Estimates for ideal, clean interfaces

Formula	Functional	Remark	Interface separation energy [J/m²]
trigonal TiTe2(0001)/perovskite Ti3AlC(111) interface	ML-estimated r²SCAN+rVV10	-	1.76
hexagonal Mg(10-10)/hexagonal Mo2GaC(0001) interface	ML-estimated r²SCAN+rVV10	-	3.5
orthorhombic PdSi(101)/cubic TiW(110) [bcc (110)] interface	ML-estimated r²SCAN+rVV10	-	3.63
α-MoB(001)/orthorhombic AlGaN2(010) [wurtzite (10-10)] interface	ML-estimated r²SCAN+rVV10	this method failed a lab check: work of separation	2.13
orthorhombic InGaN2(010) [wurtzite (10-10)]/trigonal ZrS2(0001) interface	ML-estimated r²SCAN+rVV10	-	0.59
tetragonal Zr2Ni(101)/bcc Nb(111) interface	ML-estimated r²SCAN+rVV10	-	3.89
cubic TbHg(110)/monoclinic InTaO4(010) interface	ML-estimated r²SCAN+rVV10	this method failed a lab check: work of separation	2.36
monoclinic TaSb2(001)/rhombohedral Ba3W2O9(01-12) interface	ML-estimated r²SCAN+rVV10	this method failed a lab check: work of separation	1.1
rhombohedral Ni3S2(10-11)/hexagonal Hf3Al3C5(0001) interface	ML-estimated r²SCAN+rVV10	-	2.49
cubic TiN(100)/cubic AcH2(111) interface	ML-estimated r²SCAN+rVV10	-	1.05
P21/c Co2Al9(101) on R-3m CsICl2(11-20)	ML-estimated r²SCAN+rVV10	this method failed a lab check: work of separation	1.38
P4/nmm ZrSiSe(001) on P42/nmc ZrO2(001)	ML-estimated r²SCAN+rVV10	this method failed a lab check: work of separation	1.23